Approximate values from a learned model for materials that may not exist (not first-principles results).

We ran ML-r²SCAN on SrMgIr₂Ge₄ [Amm2, #38] and found that its ρλ is 18.5 ×10⁻¹⁶ Ω m². When Co4AlGe6 [I-42m] is calculated with ML-r²SCAN, the ρλ is 21.0 ×10⁻¹⁶ Ω m². We ran ML-r²SCAN on La5Ag4Au [P4/mmm] and found that its ρλ is 13.2 ×10⁻¹⁶ Ω m². When V₅Ru₆Si [P2/m, #10] is calculated with ML-r²SCAN, the ρλ is 24.5 ×10⁻¹⁶ Ω m². We ran ML-r²SCAN on SrTaTi₂Ge₂IrRu₄ [P4/mmm, #123] and found that its ρλ is 33.2 ×10⁻¹⁶ Ω m². We ran ML-r²SCAN on Rh₂AuGa₂ [P4/mbm, #127] and found that its ρλ is 12.6 ×10⁻¹⁶ Ω m². When Y3Sb2 [Pnma] is calculated with ML-r²SCAN+rVV10, the ρλ is 45.1 ×10⁻¹⁶ Ω m². We ran ML-r²SCAN on ScHfPdPt [F-43m] and found that its ρλ is 8.7 ×10⁻¹⁶ Ω m². When La₆GeP₂S₃ [C2/m, #12] is calculated with ML-r²SCAN+rVV10, the ρλ is 26.2 ×10⁻¹⁶ Ω m². We ran ML-r²SCAN on Sc₄Cr₂AuZn [R-3m, #166] and found that its ρλ is 17.4 ×10⁻¹⁶ Ω m². When La3NpTi2N6 [C2/m] is calculated with ML-r²SCAN, the ρλ is 26.7 ×10⁻¹⁶ Ω m². We ran ML-r²SCAN on Sc₄C₂SeS [P-6m2, #187] and found that its ρλ is 140 ×10⁻¹⁶ Ω m².